Rough figures, taken from calculations and perturbed at random

approximate HSE06 run on α-Al2O3, substitutional C on the O sublattice paired with substitutional Si on the Al sublattice finished: binding energy (positive if they attract) (C_O(-2) + Si_Al(-1) → C_O–Si_Al(-3)) = 1.39 eV
approximate HSE06 run on beta-Ga2O3 (space group C2/m), nearest-neighbor pair of F in place of one O atom and Al on the Ga site finished: binding energy (positive if they attract) (Al_Ga(0) + F_O(+1) → Al_Ga–F_O(+1)) = 0.01 eV
approximate HSE06 run on monoclinic HfO2 (space group P21/c), La_Hf-W_Hf pair finished: energy of the +1/0 transition above the valence band top = 3.02 eV
approximate HSE06 run on wurtzite GaN (space group P63mc), C on Ga's site next to Ge on Ga's site finished: binding energy of the neutral pair = -0.3 eV